Properties predicted by machine learning.

| compound | method | remark | result |
|---|---|---|---|
| LaAl0.75Y0.25O3/KTaO3 on SrTiO3(001) | an ML model of a dielectric-dependent hybrid+SOC | this method failed a lab check | hole barrier from the first layer into the second 0.18 eV |
| tetragonal SnO (001) with a pyrite-type PdAs2 (110) overlayer | ML-r²SCAN+rVV10 with HSE06 band edges | this method failed a lab check | electron barrier -0.10 eV |